Estimated by a model fitted to DFT

With surrogate HSE06 hybrid DFT, we obtain for interstitial Mn next to interstitial N in zinc-blende CdTe [F-43m] a binding energy (positive if they attract) (between neutral defects) of 1.64 eV.

With surrogate HSE06 hybrid DFT, we obtain for Cd_Si–V_O in α-quartz SiO2 [P3221] (remark: shallow levels aren't counted) a transition level above valence band (-1/-2) of 5.13 eV.

Calculations on N_O–W_Zr in m-ZrO2 with ML-predicted HSE06 hybrid DFT yield a binding energy (positive if they attract) (Fermi level at the conduction band's bottom) of -0.08 eV.

With ML-predicted r2SCAN meta-GGA, we obtain for interstitial Sb (Sb_i) diffusion in wurtzite BeO (charge state +3) a migration barrier of 2.45 eV.